Estimates for ideal, clean interfaces

Compound & Theory & Remark & Result \\
\hline
rhombohedral Ni₃C(01-12) on a tetragonal Mo₅Si₃(110) substrate & surrogate r2SCAN+rVV10 & - & work of interfacial separation 4.78 J/m^2 \\
FeB-type ZrGe(010) on an AlB2-type ThNi₂(0001) substrate & surrogate r2SCAN+rVV10 & - & work of interfacial separation 3.83 J/m^2 \\
hexagonal Co(0001) on a cubic TiW(111) [bcc (111)] substrate & surrogate r2SCAN+rVV10 & - & work of interfacial separation 4.09 J/m^2 \\
trigonal Ta₂C(01-11) on a cubic LaPd₃(100) substrate & surrogate r2SCAN+rVV10 & - & work of interfacial separation 3.83 J/m^2 \\
Immm Nb3B4(001) on Pnma Ni3B(001) & surrogate r2SCAN+rVV10 & - & work of interfacial separation 5.22 J/m^2 \\
ilmenite-type CaSnO₃(10-14) on an orthorhombic P(010) substrate & surrogate r2SCAN+rVV10 & - & work of interfacial separation 0.43 J/m^2 \\
tetragonal AlInAs₂(112) [zincblende (110)] on a tetragonal AgGaS₂(101) substrate & surrogate r2SCAN+rVV10 & - & work of interfacial separation 0.93 J/m^2 \\
hexagonal WS₂(0001) on a trigonal La₂O₂S(0001) substrate & surrogate r2SCAN+rVV10 & - & work of interfacial separation 0.36 J/m^2 \\
monoclinic MoO₂(100) on a tetragonal Ta₂Ni(211) substrate & surrogate r2SCAN+rVV10 & - & work of interfacial separation 3.34 J/m^2 \\
zircon-type HfSiO₄(101) on a rock-salt NaI(110) substrate & surrogate r2SCAN+rVV10 & - & work of interfacial separation 0.99 J/m^2 \\
ilmenite-type CaSnO₃(01-12) on a tetragonal RbN₃(112) substrate & surrogate r2SCAN+rVV10 & - & work of interfacial separation 0.69 J/m^2 \\
L12 ScRh₃(110) on an orthorhombic MoO₃(100) substrate & surrogate r2SCAN+rVV10 & this method failed a lab check: work of separation & work of interfacial separation 2.22 J/m^2 \\
Mo(110)–Mg-terminated cubic perovskite-structured KMgF₃(001) interface & surrogate r2SCAN+rVV10 & this method failed a lab check: a work of adhesion's change between two substrates & work of separation (WoS) 0.56 J/m^2 \\
Cmcm HfSi2(010) on Cmcm Gd3NbO7(010) & surrogate r2SCAN+rVV10 & this method failed a lab check: work of separation & work of interfacial separation 1.3 J/m^2 \\
cubic RbI(100) on a cubic ZnS(110) substrate & surrogate r2SCAN+rVV10 & - & work of interfacial separation 0.27 J/m^2 \\
tetragonal Pd₄Se(110) on a FeB-type ZrGe(110) substrate & surrogate r2SCAN+rVV10 & - & work of interfacial separation 3.48 J/m^2 \\
Al(111)–FeSi-structured CoSi(001) interface & surrogate r2SCAN+rVV10 & this method has passed no lab check, and failed one on pairs that react & work of separation (WoS) 2.74 J/m^2 \\
L12 HfIr₃(100) on a cubic LiCl(100) substrate & surrogate r2SCAN+rVV10 & this method failed a lab check: work of separation & work of interfacial separation 0.7 J/m^2 \\
fcc Rh(110) on a tetragonal Zr₅Te₄(110) substrate & surrogate r2SCAN+rVV10 & - & work of interfacial separation 2.85 J/m^2 \\
Ba(110)–scheelite-structured PbWO₄(001) interface & surrogate r2SCAN+rVV10 & this method failed a lab check: a work of adhesion's change between two substrates & work of separation (WoS) 1.26 J/m^2 \\
hexagonal Ti₂AlC(0001) on a tetragonal Ba₂PbO₄(001) substrate & surrogate r2SCAN+rVV10 & this method failed a lab check: work of separation & work of interfacial separation 4.35 J/m^2 \\
P213 PdGa(100) on P21/m TaSe3(10-2) & surrogate r2SCAN+rVV10 & - & work of interfacial separation 0.91 J/m^2 \\
orthorhombic BaPd(010) on a cubic CoSi₂(110) substrate & surrogate r2SCAN+rVV10 & - & work of interfacial separation 1.57 J/m^2 \\
hexagonal Ti(0001) on a hexagonal PbI₂(0001) substrate & surrogate r2SCAN+rVV10 & this method failed a lab check: work of separation & work of interfacial separation 1.49 J/m^2 \\
fcc Ag(100) on a rock-salt TbTe(100) substrate & surrogate r2SCAN+rVV10 & - & work of interfacial separation 1.23 J/m^2 \\
P21/m TaSe3(001) on Fm-3m PbF2(110) & surrogate r2SCAN+rVV10 & this method failed a lab check: work of separation & work of interfacial separation 0.26 J/m^2 \\
tetragonal ZnF₂(110) on an orthorhombic InBr(010) substrate & surrogate r2SCAN+rVV10 & - & work of interfacial separation 0.39 J/m^2 \\
α-Ga(001) on an orthorhombic Bi₂SiO₅(100) substrate & surrogate r2SCAN+rVV10 & this method failed a lab check: work of separation & work of interfacial separation 0.86 J/m^2 \\
cubic TiRu(111) on an orthorhombic AgCuS(001) substrate & surrogate r2SCAN+rVV10 & this method failed a lab check: work of separation & work of interfacial separation 3.22 J/m^2 \\
hexagonal Ti₂AlC(0001) on a rhombohedral PdCoO₂(0001) substrate & surrogate r2SCAN+rVV10 & - & work of interfacial separation 6.49 J/m^2 \\
fcc Pd(100) on a tetragonal Cu₂CdSiTe₄(103) substrate & surrogate r2SCAN+rVV10 & this method failed a lab check: work of separation & work of interfacial separation 2.57 J/m^2 \\
fcc Al(111) on a trigonal Li₂CeP₂(10-11) substrate & surrogate r2SCAN+rVV10 & this method failed a lab check: work of separation & work of interfacial separation 1.12 J/m^2 \\